Properties predicted by machine learning for real and hypothetical materials:

## TiSb/Ge (111) contact
ML-r²SCAN with HSE06 band edges results
remark: this method failed a lab check
Schottky barrier height for electrons: 0.49 eV

## Co41La24Pd35 glass
ML-r2SCAN results
remark: a learned potential made the glass; the modulus is about 15% above a fully relaxed glass's
Young modulus: 64 GPa

## Fm-3m NaCl (100) covered by Fm-3m CrN (100)
ML-r²SCAN+rVV10 with HSE06 band edges results
VBO (CrN relative to NaCl): 3.54 eV

## RaICl (space group Pnma)
ML-r²SCAN+rVV10 results
remark: without LO-TO splitting
top zone-centre optical mode: 161 cm-1

## SrNb2O5 (space group P2/m)
ML-r²SCAN+rVV10 results
estimated energy gap: 0.00 eV

## Mo, dilute limit of Mn doping
ML-r2SCAN results
enthalpy of solution from the pure element: 0.24 eV

## Fe3Dy3LaSb8 (space group Pmmm, #47)
ML-r2SCAN results
electron-phonon resistivity at 300 K: 50 μΩ-cm

## SrCsH3 (space group Pm-3m, #221)
ML-r2SCAN results
enthalpy of formation: -0.47 eV per atom

## amorphous Sr51Co28Zr12Al9
ML-r2SCAN results
remark: a learned potential made the glass; the modulus is about 15% above a fully relaxed glass's
Young modulus: 24.4 GPa

## I4/mmm Pt2Si (112)/C2/m Ti8Se3 (001) interface
ML-r²SCAN+rVV10 results
remark: this method failed a lab check
ideal work of separation: 3.41 J m⁻²

## a-Al2O3/largely disordered ReY interface, interfacial oxygen 7 nm⁻²
ML-r2SCAN results
remark: a learned potential made the glass
unrelaxed work of separation: 3.20 J m⁻²

## amorphous 33.3Y₂O₃–41.3TiO₂–25.3SiO₂ (mol%)
ML-r2SCAN results
remark: a learned potential made the glass
per-atom formation energy: -3.39 eV per atom

## Mg2HfS4 (space group P21), temperature: 300
ML-r²SCAN+rVV10 results
isotopically pure average lattice thermal conductivity at 300 K (r2SCAN, BTE): 2.86 W/(m K)

## a-Ga0.9Ti0.1O1.13N0.28/4H-SiC insulator-semiconductor interface
ML-r²SCAN with hybrid band edges results
remark: a learned potential made the glass; this method failed a lab check
conduction-band offset ΔE_c (Ga0.9Ti0.1O1.13N0.28 relative to 4H-SiC): -0.92 eV

## Mo2Cu3O9 (space group P-1, #2)
ML-r²SCAN+U results
direction-averaged coefficient of linear thermal expansion (CLTE) at 300 K: 10.3 ppm/K

## HgBeO2 (space group Pna21), at 300 K
ML-r2SCAN results
k_L (no isotope scattering): 2.53 W/(m K)